Sc21Co2BiC7O20 (space group Immm) | ML-r2SCAN | interband part of Im ε(ω) at a photon energy of 1.5 eV 3.8